ML estimates (not simulated directly)

Sc₃AgGa₁₂ (P4/mmm, #123), (001) slab by ML-r²SCAN → energy of adsorption of H₂O (r²SCAN meta-GGA) -0.6 eV